A fitted model's guesses for possibly hypothetical materials

When La4Ho7Zn4AgRh7 (Immm) is calculated with ML-DFT-r2SCAN, the reflectivity at 650 nm is 54 %.
When orthorhombic MgAu2GeN (Cmcm) is calculated with ML-DFT-r2SCAN, the reflectivity at 650 nm is 50 %.
When Ni2Al4Se (R-3m) is calculated with ML-DFT-r2SCAN, the reflectivity at 650 nm is 49 %.
We ran ML-DFT-r2SCAN on cubic NiAlGe (F-43m) and found that its reflectivity at 650 nm is 33 %.
We ran ML-DFT-r2SCAN on ZrRh2Ni (P4/mmm) and found that its reflectivity at 650 nm is 49 %.
We ran ML-DFT-r2SCAN on tetragonal La2AgAu2 (P4/mbm) and found that its reflectivity at 650 nm is 62 %.
We ran ML-DFT-r2SCAN on tetragonal Cr2Pt8Ga (P4/mmm) and found that its reflectivity at 650 nm is 62 %.
We ran ML-DFT-r2SCAN on orthorhombic CaRu2GeB (Cmcm) and found that its reflectivity at 650 nm is 48 %.
We ran ML-DFT-r2SCAN on YZr2Co9 (R-3m) and found that its reflectivity at 650 nm is 61 %.
We ran ML-DFT-r2SCAN on tetragonal Pa3Ge (P42/n) and found that its reflectivity at 650 nm is 66 %.
We ran ML-DFT-r2SCAN on LaMg17Al3Ga4Ni (P-3m1) and found that its reflectivity at 650 nm is 75 %.
When triclinic Hf2Sc6Fe5Cu8Tc (P-1) is calculated with ML-DFT-r2SCAN, the reflectivity at 650 nm is 56 %.